Surrogate-model predictions

Task: estimate the ML-predicted HSE06 result for a complex of a F_O substitution and interstitial Fe in anatase TiO2 (space group I41/amd) (remark: shallow levels aren't counted).
Answer: ε(+3/+2) measured down from the conduction band edge 1.43 eV

Task: estimate the surrogate hybrid DFT (HSE06) result for As incorporated on the Ga sublattice adjacent to vanadium at an interstitial site in GaN (remark: shallow levels aren't counted).
Answer: acceptor level (0/-1) below Ec 0 eV

Q: What does surrogate HSE06 give for the 1NN complex of N substituting for Se with a single Zr atom replacing W in bulk 2H-WSe2 (remark: shallow levels aren't counted)?
A: The 0/-1 thermodynamic level below the CBM is 1.35 eV.

Q: What does ML-HSE06 give for a nearest-neighbor pair of an extra, interstitial sodium atom and an iron interstitial in diamond cubic Si (space group Fd-3m) (remark: shallow levels aren't counted)?
A: The +2/+1 level below the conduction band minimum is 0.81 eV.

Q: What does estimated HSE06 give for Si on O's site next to Sn on Ga's site in monoclinic Ga2O3 (remark: shallow levels aren't counted)?
A: The distance of the +1/0 level below the conduction band is 1.12 eV.

Q: What does ML-HSE06 give for the Sr_Si-C_i pair in α-quartz SiO2 (remark: shallow levels aren't counted)?
A: The transition level below conduction band (-1/-2) is 1.75 eV.

Q: What does ML-predicted HSE06 give for substitutional Y on the Si sublattice beside substitutional La on the Si sublattice in β-Si3N4 (remark: shallow levels aren't counted)?
A: The E_C − ε(+1/0) is 5.23 eV.

Task: estimate the ML-predicted HSE06 result for one Be atom in place of a host Zr atom paired with Mg on the Hf sublattice at nearest-neighbour distance in HfZrO4 (space group Pc) (an ordered alloy) (remark: shallow levels aren't counted).
Answer: distance of the -1/-2 level below the conduction band 4.01 eV

Q: What does ML-estimated HSE06 give for C on O's site next to Te on O's site in bixbyite In2O3 (space group Ia-3) (remark: shallow levels aren't counted)?
A: The charge transition level (+8/+6) below the conduction band minimum is 2.54 eV.

Task: estimate the ML-HSE06 result for the Si_Mo-W_Mo pair in 2H-MoS2 (space group P63/mmc) (remark: shallow levels aren't counted).
Answer: depth of the 0/-1 level below the CBM 1.15 eV

Q: What does ML-estimated HSE06 give for Fe substituting for Hf next to Te at an O site in HfO2 (space group Pca21) (remark: shallow levels aren't counted)?
A: The -1/-2 thermodynamic level below the CBM is 2.62 eV.

Q: What does ML-HSE06 give for the Ag_Sc-V_Sc complex in cubic Sc2O3 (space group Ia-3) (remark: shallow levels aren't counted)?
A: The depth of the -4/-5 level below the CBM is 2.68 eV.